Machine-learning estimates, not calculations

CuSe2 (010)/TiAl3 (112) junction / ML-estimated r²SCAN+rVV10 / work of separation: 1.6 J/m²
Li2O (111)/AlAs (110) junction / ML-estimated r²SCAN+rVV10 / work of separation: 0.3 J/m²
Fddd TiGe2(010) on P4/mbm Ta3B2(110) / ML-estimated r²SCAN+rVV10 / work of separation: 4 J/m²
LaRu2 (111)/GeSe (100) junction / ML-estimated r²SCAN+rVV10 (remark: this method failed a lab check: work of separation) / work of separation: 2.1 J/m²